Estimated by a model fitted to DFT

Crystal, Theory, Remark, Work of separation [J/m²]
pyrite-type PdSb2 (100)/bcc Na (100), ML-r²SCAN+rVV10, -, 1.1
Pu2C3-type Y2C3 (100)/rock-salt ThP (100), ML-r²SCAN+rVV10, -, 1.4
Pbam Y4C5(010) on Pnma Ni2Si(001), ML-r²SCAN+rVV10, -, 3.3
orthorhombic ScSi (010)/tetragonal AgYTe2 (101), ML-r²SCAN+rVV10, this method failed a lab check: work of separation, 0.9
Ba (110) in contact with calcium hexaboride-structured YB6 (111), ML-r²SCAN+rVV10, "this method has passed no lab check, and failed one on pairs that react", 1.3
cubic Y2Ti2O7 (110)/tetragonal InGaP2 (100) [zincblende (110)], ML-r²SCAN+rVV10, -, 0.6
tetragonal Ta4N5 (100)/cubic KCl (100), ML-r²SCAN+rVV10, this method failed a lab check: work of separation, 0.7
B2 VTc (100)/orthorhombic Ag3PS4 (100), ML-r²SCAN+rVV10, this method failed a lab check: work of separation, 3.4
Sb (0001) in contact with delafossite-structured PtCoO2 (01−12), ML-r²SCAN+rVV10, "this method has passed no lab check, and failed one on pairs that react", 0.9
rhombohedral LaCuO3 (01-12)/anti-ThCr2Si2-type La2BiO2 (101), ML-r²SCAN+rVV10, -, 3.5
Pt (001) in contact with α-MoB-structured WB (110), ML-r²SCAN+rVV10, "this method has passed no lab check, and failed one on pairs that react", 4.4
F-43m BeTe(110) on Fd-3m MgAl2O4(110), ML-r²SCAN+rVV10, -, 1.5
fcc Cu (110)/orthorhombic YCuS2 (100), ML-r²SCAN+rVV10, this method failed a lab check: work of separation, 1.1
hexagonal Cr2AlC (10-10)/C15 PrMg2 (110), ML-r²SCAN+rVV10, -, 2.3
hexagonal V2AlC (0001)/CsCl-type YbIn (111), ML-r²SCAN+rVV10, -, 3.1
Fm-3m DyH2(111) on Pa-3 RuTe2(110), ML-r²SCAN+rVV10, this method failed a lab check: work of separation, 1.6